These calculated values have been blurred a little, so none is exact

According to approximate HSE06, a Cl atom occupying an O site next to an O vacancy in monoclinic ZrO2 has a transition level above valence band (+3/+2) of 3.77 eV.
At the approximate HSE06 level, beryllium at a gallium site next to lithium substituting for gallium in beta-Ga2O3 (remark: the host may rearrange around Be_Ga–Li_Ga(+2); the host may rearrange around Be_Ga–Li_Ga(+1)) shows a thermodynamic charge transition level (+2/+1) from the valence band of 0.51 eV.
At the approximate HSE06 level, C on O's site next to F on O's site in polar orthorhombic HfO2 (remark: the host may rearrange around C_O–F_O(+5); C_O–F_O(+5) may not be converged) shows a E(+5/+4) − E_VBM of 2.71 eV.
At the approximate HSE06 level, a complex of La in place of one Ca atom and Na substituting for Ca in fluorite CaF2 (remark: the host may rearrange around La_Ca–Na_Ca(-2); the host may rearrange around La_Ca(-1)) shows a complex binding energy, La_Ca(-1) + Na_Ca(-1) → La_Ca–Na_Ca(-2) of -0.2 eV.